Estimates for ideal, clean interfaces

formula; method; remark; work per unit area to separate the interface into two free surfaces [J/m²]
film of NdTe(100) on Ti(10-10); ML-r2SCAN+rVV10; -; 2.23
film of RbTmS₂(10-14) on CaCd₂As₂(10-11); ML-r2SCAN+rVV10; -; 0.68
film of PtSe₂(0001) on Ag(111); ML-r2SCAN+rVV10; -; 0.98
Fm-3m Au(100) on Fm-3m AgBr(111); ML-r2SCAN+rVV10; this method failed a lab check: work of separation; 1.09
film of Pt₂Si₃(0001) on TiSi₂(021) [Cmcm]; ML-r2SCAN+rVV10; -; 2.59
film of Cu₃Ge(001) on Sm(0001); ML-r2SCAN+rVV10; -; 2.68
I4/mmm TiGa3(001) on Pbam Bi2Al4O9(010); ML-r2SCAN+rVV10; this method failed a lab check: work of separation; 1.53
film of GaSb(110) on cubic ZnS(110); ML-r2SCAN+rVV10; -; 0.37